| Formula | Theory | Remark | Work of separation [J/m²] |
|---|---|---|---|
| Al(111) on a rock salt-structured NaCl(110) substrate | ML-r2SCAN+rVV10 | this method failed a lab check | 0.32 |
| K(110) on an Al-terminated 211 MAX-structured V2AlC(0001) substrate | ML-r2SCAN+rVV10 | this method failed a lab check | 0.87 |
| Ag(001) on a Mg-terminated cubic perovskite-structured KMgF3(001) substrate | ML-r2SCAN+rVV10 | this method failed a lab check | 0.47 |
| CuPd(110) on a TiSi2(001) (C54 type) substrate | ML-r2SCAN+rVV10 | this method failed a lab check | 3.85 |
| W(110) on a rhombohedral MoB2-structured MoB2(01−12) substrate | ML-r2SCAN+rVV10 | this method failed a lab check | 4.64 |
| Li(110) on a rhombohedral perovskite-structured LaAlO3(11−20) substrate | ML-r2SCAN+rVV10 | this method failed a lab check | 1.26 |
| Sb(0001) on a Hf-terminated orthorhombic perovskite-structured SrHfO3(101) substrate | ML-r2SCAN+rVV10 | this method failed a lab check | 0.44 |
| Rh(001) on a ruthenium diboride-structured OsB2(110) substrate | ML-r2SCAN+rVV10 | this method failed a lab check | 4.89 |
| Pb(001) on a wolframite-structured ZnWO4(010) substrate | ML-r2SCAN+rVV10 | this method failed a lab check | 0.39 |
| Tl(0001) on a trigonal boria-structured B2O3(01−11) substrate | ML-r2SCAN+rVV10 | this method failed a lab check | 0.23 |
| Ca(001) on TaN(10−11) (ε-TaN structure) | ML-r2SCAN+rVV10 | this method failed a lab check | 2.16 |
| Pd(111) on a β-NaFeO2-structured LiGaO2(010) substrate | ML-r2SCAN+rVV10 | this method failed a lab check | 1.43 |
| Tl(0001) on an α-MoB-structured MoB(110) substrate | ML-r2SCAN+rVV10 | this method failed a lab check | 1.54 |
| Pb(001) on Nb-ended NbB2(0001) (aluminium diboride structure) | ML-r2SCAN+rVV10 | this method failed a lab check | 2.64 |
| In(101) on LaInO3(010) (orthorhombic perovskite structure) | ML-r2SCAN+rVV10 | this method failed a lab check | 1.86 |
| CuZn(110) on a rock salt-structured NaCl(110) substrate | ML-r2SCAN+rVV10 | this method failed a lab check | 0.42 |
| CuZn(110) on a β-NaFeO2-structured LiGaO2(100) substrate | ML-r2SCAN+rVV10 | this method failed a lab check | 1.58 |
| Cu3Au(111) on S-ended Ti2SC(0001) (211 MAX structure) | ML-r2SCAN+rVV10 | this method failed a lab check | 1.73 |
| NiAl(110) on ZrSiO4(101) (zircon structure) | ML-r2SCAN+rVV10 | this method failed a lab check | 1.28 |
| Fe(110) on a CrB-structured NbB(111) substrate | ML-r2SCAN+rVV10 | this method failed a lab check | 4.60 |
| CuZn(110) on a zircon-structured HfSiO4(101) substrate | ML-r2SCAN+rVV10 | this method failed a lab check | 1.11 |
| Cr(110) on a Ga2O3(11−20) (corundum type) substrate | ML-r2SCAN+rVV10 | this method failed a lab check | 2.81 |
| TiN(001) on a ZrO2(101) (tetragonal zirconia type) substrate | ML-r2SCAN+rVV10 | this method failed a lab check | 1.45 |
| TiN(001) on Mg2SiO4(100) (olivine structure) | ML-r2SCAN+rVV10 | this method failed a lab check | 1.13 |
| Ni(111) on a cubic perovskite-structured SrVO3(110) substrate | ML-r2SCAN+rVV10 | this method failed a lab check | 1.45 |
| K(110) on ZnAl2O4(001) (spinel structure) | ML-r2SCAN+rVV10 | this method failed a lab check | 0.51 |
| TiAl(101) on ThO2(110) (fluorite structure) | ML-r2SCAN+rVV10 | this method failed a lab check | 1.37 |
| Mo(110) on N-ended TaN(11−21) (ε-TaN structure) | ML-r2SCAN+rVV10 | this method failed a lab check | 3.92 |
| Pt(001) on a β-NaFeO2-structured MgSiN2(010) substrate | ML-r2SCAN+rVV10 | this method failed a lab check | 2.33 |
| TiAl(101) on a spinel-structured MgGa2O4(001) substrate | ML-r2SCAN+rVV10 | this method failed a lab check | 1.31 |
| Cu3Au(111) on PbF2(110) (fluorite structure) | ML-r2SCAN+rVV10 | this method failed a lab check | 0.53 |
| Ag(001) on Al2SiO5(101) (andalusite structure) | ML-r2SCAN+rVV10 | this method failed a lab check | 0.60 |